Rough figures, taken from calculations and perturbed at random

approximate HSE06 run on alpha-quartz SiO2, P-on-Si substitution and the O monovacancy on neighbouring sites (remark: P_Si–v_O(+3) may not be converged; the host may rearrange around P_Si–v_O(+2)) finished: ε(+3/+2) − E_V = 0.99 eV
approximate HSE06 run on wurtzite GaN, Ca occupying one Ga site adjacent to the H interstitial finished: position of the +1/0 level above the VBM = 0.36 eV
approximate HSE06 run on polar orthorhombic HfO2, Al_Hf substitutional defect with an interstitial H atom as its nearest neighbour finished: ε(+1/0) − E_V = 0.14 eV
approximate HSE06 run on monoclinic ZrO2 [P21/c], Ga atom occupying a Zr site paired with Nb replacing a Zr atom finished: +1/0 level relative to the VBM = 1.2 eV
approximate HSE06 run on diamond cubic Si [Fd-3m], nearest-neighbor pair of an oxygen atom at an interstitial site and sulfur replacing a silicon atom finished: ε(+2/+1) − E_V = 0.52 eV
approximate HSE06 run on bulk hexagonal BN, single Be atom replacing B in the first coordination shell of the Mg_B substitutional defect (remark: Be_B–Mg_B(-1) has rearranged away from the named sites; Be_B–Mg_B(-2) has rearranged away from the named sites) finished: transition level above valence band (-1/-2) = 2.38 eV
approximate HSE06 run on bixbyite In2O3, C substituting for O paired with Mo on the In sublattice at nearest-neighbour distance (remark: the host may rearrange around C_O–Mo_In(+8); C_O–Mo_In(+8) may not be converged; C_O–Mo_In(+6) has rearranged away from the named sites; C_O–Mo_In(+6) may not be converged; the host may rearrange around C_O–Mo_In(+6); a level of C_O–Mo_In may be missing) finished: transition level above valence band (+8/+6) = 0.41 eV
approximate HSE06 run on crystalline InGaZnO4, with Ga and Zn ordered in rows, one Mg atom in place of a host Zn atom in the first coordination shell of the O interstitial finished: thermodynamic +1/0 level above the valence band = 0.4 eV